Y₂In/AlGaN₂ (0001̄) interface by ML-r²SCAN -> interface energy per unit area -0.1 J/m²
ScGa/GaP (100) interface by ML-r²SCAN -> interface energy per unit area -0.4 J/m²
MoN on diamond(001) by ML-r²SCAN -> interface energy per unit area 1.0 J/m²
CuS₂/In₂AsP (001) interface by ML-r²SCAN -> interface energy per unit area -0.1 J/m²
ScIr2 on In2AsP(001) by ML-r²SCAN -> interface energy per unit area 0.3 J/m²
VSb2 on AlSb(110) by ML-r²SCAN -> interface energy per unit area 0.8 J/m²
BeCu/H-terminated diamond (100) interface by ML-r²SCAN -> interface energy per unit area 2.0 J/m²
TiNi₂Ga/4H-SiC (0001̄) interface by ML-r²SCAN -> interface energy per unit area 1.7 J/m²